Rough figures, taken from calculations and perturbed at random

Ca at the Al position next to La at the Al position in alpha-Al₂O₃ was studied in approximate hybrid DFT (HSE06), where its pair binding energy (positive if bound) for neutral defects equals 0.67 eV.

Al at the Hf position next to Y at the Hf position in ferroelectric orthorhombic HfO₂ was studied in approximate hybrid DFT (HSE06), where its pair binding energy (positive if bound) for Al_{Hf} (q = -1) + Y_{Hf} (q = -1) → (Al_{Hf}-Y_{Hf}) (q = -2) equals 0.05 eV.

Sc at the Si position next to O at an interstitial site in 4H-SiC (P6₃mc, #186) was studied in approximate hybrid DFT (HSE06), where its pair binding energy (positive if bound) for Sc_{Si} (q = 0) + Oᵢ (q = 0) → (Sc_{Si}-Oᵢ) (q = 0) equals 1.27 eV.

Au at a substitutional site next to P at a substitutional site in diamond cubic Si was studied in approximate hybrid DFT (HSE06) (remark: at or just beyond a band edge in HSE06), where its (-/2-) CTL above the VBM equals 1.52 eV.